Learned estimates of DFT results for materials that may not exist (not calculations).

Crystal	Symmetry	Case	Method	Remark	Result
amorphous Zn49In45Zr6 oxide	-	-	ML-r2SCAN+rVV10	a learned potential made the glass	density ρ 6.26 g/cm^3
NiSb(10-11) contact to Nb2O5(100)	-	-	ML-r2SCAN+rVV10 with HSE06 band edges	this method failed a lab check	barrier height ΦBn 0.35 eV
ScSi2O6	#140	-	ML-DD-RSH-CAM with spin-orbit coupling	-	predicted E_gap 5.78 eV
Sr3Si4P6	P21/m	-	ML-r2SCAN	-	high-frequency dielectric constant ε∞ (r2SCAN) 8.4
Ge/AlAs0.5Sb0.5 heterojunction (substrate: InP(001))	-	-	ML-HSE06 + SOC	this method failed a lab check	VBM of Ge relative to AlAs0.5Sb0.5 0.78 eV
Zr3Ti2In4 intermetallic	#12	-	ML-r2SCAN	-	heat of formation -0.31 eV atom⁻¹
Na2ZnSiSe3S	#115	As replacing Se (AsSe)	ML-HSE06	further charges may be stable	trap level Et − Ev (0/-) 1.35 eV
CaFeVO5 (calcium iron vanadium oxide)	#15	(100) facet	ML-r2SCAN	-	ionization potential (IP) 6.27 eV